Values estimated by a neural network for materials that may not exist (not simulated directly).

At the ML-r²SCAN+rVV10 level, a-Sn0.44Bi0.43Pb0.13Ox (remark: a learned potential made the glass) shows a Young's modulus (Y) of 62 GPa.

According to ML-r²SCAN, YbSc2P3 [P-3m1, no. 164] has a plasma frequency of 2.52 eV.

At the ML-r²SCAN+U level, NiAl2O5 [P-1, no. 2] (remark: without LO-TO splitting) shows a highest-frequency Γ mode without LO–TO splitting of 825 cm^-1.

At the ML-r²SCAN level, a dilute Mn impurity in hexagonal close-packed osmium shows a solution energy relative to the elemental solute of 0.38 eV.

At the ML-HSE06 level, a Br-for-Se substitution in Mg6Se5S [C2/m, no. 12] (remark: further charges may be stable) shows a (+/0) level relative to the valence band maximum of 2.79 eV.

At the ML-r²SCAN level, HfV2H4 [I41/a, no. 88] shows an elastic shear modulus of 75 GPa.

According to ML-r²SCAN with HSE06 band edges, a Zn-for-Ca substitution in Ca3BN3 [P4/mmm, no. 123] (under the most favorable growth conditions for the defect) (remark: further charges may be stable) has a ΔH_f (E_F = E_VBM + E_g/2) of 1.40 eV.

According to ML-r²SCAN, Nb2W3Mo4 [P-3m1, no. 164] has an E_form of -0.08 eV/atom.

At the ML-DD-RSH-CAM with spin-orbit coupling level, Li8ThSe6 [R-3] shows a predicted band-gap energy of 4.26 eV.

According to ML-r²SCANh, LaNdW2N6 [Pc, no. 7] has a static dielectric constant κ of 64.5.

At the ML-r²SCAN with HSE06 band edges level, a NbZn3/c-BN(001) stack (remark: this method failed a lab check) shows an n-SBH of 3.28 eV.

According to ML-r²SCAN+rVV10, the (114) face of La2RhAgBi4 [P-4m2, no. 115] has a surface energy per unit area of 0.88 J/m².